Machine-learning estimates, not calculations

surrogate hybrid DFT (HSE06) gives indium diffusing interstitially in 3C-SiC (charge state +3) a migration barrier of 3.33 eV.
ML-predicted DFT (r2SCAN) predicts that carbon diffusing interstitially in θ-Al2O3 (charge state +4) has a migration barrier of 1.72 eV.
surrogate DFT (r2SCAN) predicts that manganese diffusing interstitially in rhombohedral LiTaO3 (charge state +3) has a migration barrier of 1.56 eV.
ML-predicted DFT (r2SCAN) predicts that germanium diffusing interstitially in fluorite-type CaF2 (charge state +2) has a migration barrier of 1.74 eV.
estimated DFT (r2SCAN) gives S migration by the vacancy mechanism in InP in F-43m (zinc-blende, on P's site, paired with a vacancy of P, charge -2) a migration barrier of 2.28 eV.
ML-predicted DFT (r2SCAN) predicts that nickel diffusing interstitially in zinc-blende AlAs (charge state +2) has a migration barrier of 0.7 eV.
ML-predicted DFT (r2SCAN) gives iron diffusing interstitially in anatase TiO2 (charge state 0) a migration barrier of 0.86 eV.
surrogate DFT (r2SCAN) gives Se migration by the vacancy mechanism in ZrO2 in P42/nmc (tetragonal, on O's site, paired with a vacancy of O, charge +2) a migration barrier of 2.58 eV.
estimated DFT (r2SCAN) predicts that vanadium diffusing interstitially in zircon-type HfSiO4 (charge state 0) has a migration barrier of 0.84 eV.
ML-predicted DFT (r2SCAN) gives cobalt diffusing interstitially in garnet Y3Al5O12 (charge state +2) a migration barrier of 0.68 eV.
ML-predicted DFT (r2SCAN) gives bromine diffusing interstitially in zinc-blende ZnTe (charge state -1) a migration barrier of 1 eV.